Estimates, from a fitted model

Columns: ML-estimated bulk modulus [GPa]; ML-estimated rigidity modulus [GPa]
Ti6AlGeN4, 204 120
Gd3LaO7, 136 61
Ta0.12Fe0.88O2, 170 70
Co1.46Al1.54O4, 193 90
Sr3ScRhO6, 136 68
tetragonal YCo2B2As (space group I4/mmm, No. 139), 164 90
K2NbH7, 20.9 13
Co0.98Ca0.02O, 171 66
CeO3, 128 55
ReGeCoFe, 241 74
KGa(NH2)4, 23.4 14
ScO, 173 110
rhodium monohydride, 224 71
Be3Eu2Si6O18, 131 64
B2Au5F21, 15.5 9
Fe3P3N, 169 110
K2Mo2CO9, 31.3 16
K3Yb3MgSe7, 41.3 20
YRu4Se12, 96 49
Cs3IrCl7, 12.7 6.0
KLiCaMg2F8, 66 36
PrOF, 122 58
CaBi3Ru4, 115 45
calcium trisulfide, 41.8 24
Fe1.8Mg0.2SiO4, 146 55
ZrVO4, 203 90
Rh85Si15, 257 110
SrAsF7, 38.7 19
BaAgBi2, 40.8 20
Y3N4, 143 80
Sr1.4Ca0.6BiNbO6, 106 53
BaS4O9, 18.2 10